Machine-learning estimates, not calculations

formula  method  remark  work of separation [J/m2]
Pnma Ni2Ge(101) on I4/mmm SrGa4(101)  estimated r2SCAN+rVV10  -  2.67
F-43m CdS(100) deposited on Pnnm CaCl2(010)  estimated r2SCAN+rVV10  -  0.45
R-3m PtCoO2(0001) deposited on Im-3m Ir3Ge7(110)  estimated r2SCAN+rVV10  -  4.69
Fe(110) on InTaO4(−111) (wolframite structure)  estimated r2SCAN+rVV10  this method failed a lab check: a work of adhesion's change between two substrates  1.72
Fd-3m LiGa(110) deposited on R-3m RbLaSe2(10-14)  estimated r2SCAN+rVV10  this method failed a lab check: work of separation  0.58
R-3 Pd20Te7(11-20) on P4/nmm PaAs2(001)  estimated r2SCAN+rVV10  -  1.71
La(111)/NaCl(110) (rock salt structure) interface  estimated r2SCAN+rVV10  this method failed a lab check: a work of adhesion's change between two substrates  0.71
Fd-3m ZrMo2(100) on Fm-3m Al(100)  estimated r2SCAN+rVV10  -  4.09
P6_422 TaSi2(10-11) deposited on Fd-3m Ge(111)  estimated r2SCAN+rVV10  this method failed a lab check: work of separation  2.2
P-62m Pd2Si(10-10) deposited on Pm-3m YB6(110)  estimated r2SCAN+rVV10  -  2.52
V(110)/TiO2(001) (anatase structure) interface  estimated r2SCAN+rVV10  this method failed a lab check: a work of adhesion's change between two substrates  2.99
Pt3Sn(111)/Ti-terminated Ti3AlC2(0001) (312 MAX structure) interface  estimated r2SCAN+rVV10  this method has passed no lab check, and failed one on pairs that react  4.98
Fm-3m VH2(110) deposited on R-3m Ti8C5(01-12)  estimated r2SCAN+rVV10  -  3.74
Pmc2_1 AlGaN2(100) [wurtzite (11-20)] deposited on Ibam SiSe2(010)  estimated r2SCAN+rVV10  -  0.41
Cmcm InBr(110) deposited on P2_1/m V2O5(001)  estimated r2SCAN+rVV10  -  0.44
Fm-3m Co2FeAl(100) deposited on I4/mmm Mn3Ga(001)  estimated r2SCAN+rVV10  -  5.18
C2/m Hf2Te(001) deposited on Fm-3m HgF2(110)  estimated r2SCAN+rVV10  this method failed a lab check: work of separation  2.23
P63/mmc Mo2GaC(10-12) on Cmcm VB(010)  estimated r2SCAN+rVV10  -  5.3
P4/mbm Nb3B2(100) on F-43m GaN(100)  estimated r2SCAN+rVV10  this method failed a lab check: work of separation  4.82
P4/mmm SrNb4O6(001) deposited on C2/m Ga2O3(100)  estimated r2SCAN+rVV10  this method failed a lab check: work of separation  1.55
P-3m1 HfSe2(0001) deposited on I4/mcm RbN3(001)  estimated r2SCAN+rVV10  -  0.21
P21/m Ta2Se3(10-1) on P63/mmc RhTe(10-11)  estimated r2SCAN+rVV10  -  0.82
Im-3m V(111) deposited on Fm-3m Ar(111)  estimated r2SCAN+rVV10  this method failed a lab check: work of separation  0.13
Pm-3m AuZn(100) on P63/mmc Lu(10-11)  estimated r2SCAN+rVV10  -  3.71